| Compound | Symmetry | Method | CBM effective mass [m0] |
|---|---|---|---|
| monoclinic SrAg2GeSe2S2 | C2 | ML-DFT-r2SCAN | 0.254 |
| orthorhombic LaAsSe3 | Pnma | ML-DFT-r2SCAN | 0.39 |
| tetragonal CuAl3P2Se2 | P-4m2 | ML-r2SCAN, without spin-orbit coupling, over all directions | 0.47 |
| triclinic NaSrCeGa5S11 | P1 | ML-DFT-r2SCAN | 47 |
| rhombohedral AgFrF6 | R-3 | ML-DFT-r2SCAN | 12.1 |
| triclinic C14H10N2O2 | P-1 | ML-r2SCAN+rVV10 | 4.5 |
| orthorhombic ordered Si0.6Ge0.4HgS3 | Cmcm | ML-HSE06 with spin-orbit coupling where it matters, over all directions | 0.32 |
| tetragonal KTl(SeH)2 | I4/m | ML-DFT-r2SCAN | 0.31 |
| Li2FCl | P3m1 | ML-DFT-r2SCAN | 0.59 |
| monoclinic LiBeAl3(NO2)F13 | P2_1/c | ML-r2SCAN+rVV10 | 23.8 |
| monoclinic K3NbO3S | P2_1/m | ML-DFT-r2SCAN | 0.75 |
| rhombohedral Li2PtTeO6 | R3 | ML-DFT-r2SCAN | 2.03 |